Machine-learning estimates for real and hypothetical materials (not simulated directly)

ML-r2SCAN meta-GGA predicts that hexagonal La$_3$Y$_3$Sc$_5$Ge$_6$Te$_{12}$Ru$_3$ (P$\bar{6}$m2) has a cell volume per atom of 25.6 Å^3/atom.
ML-r2SCAN+rVV10 shifted to the HSE06 gap predicts that triclinic C$_4$Ga$_6$Ag$_2$Se$_4$N$_6$S$_{13}$ (P$\bar{1}$) has a direct-transition absorption onset at α = 10 × 10⁴ cm⁻¹ of 3.52 eV.
ML-r2SCAN meta-GGA gives orthorhombic SrY$_2$Ge$_2$ (Immm) a fraction of incident sunlight absorbed by an opaque specimen of 55.8 %.
ML-r2SCAN shifted to the HSE06 gap predicts that Cu2Pt3O8 (C2/m) has a direct optical absorption coefficient α at λ = 589 nm of 0.0 per μm.